Estimates from a network trained on simulations.

SrGeO(BO3) (space group Pnma)
functional: ML-r2SCAN+U
elastic constant (C13): 49 GPa

Mn₂CdBr₆ (space group C2/m)
functional: ML-r2SCAN+U+rVV10 shifted to the HSE06 gap
refractive index at 589 nm: 2.0